Estimated by a model fitted to DFT

Formula; Symmetry; Case; Method; Result
β-Si3N4; -; Mn interstitial next to Sn incorporated on the Si sublattice; ML-estimated HSE06; association energy for Fermi energy at the conduction band edge (energy cost of separating the pair) 0.01 eV
monoclinic HfO2; P21/c; Mo on Hf's site next to P on O's site; ML-HSE06; association energy for neutral pair from neutral constituents (energy cost of separating the pair) 2.08 eV